Compound, Symmetry, Method, Result
(100) Ca2 Pd2 Sn1 surface, "C2/c, no. 15", ML-DFT-r2SCAN, work function φ 3.0 eV
Al2 Ba1 Ca1 In2 O12 Sr4, "C2/m, no. 12", ML-DFT-r2SCAN, effective mass of electrons 0.4 m₀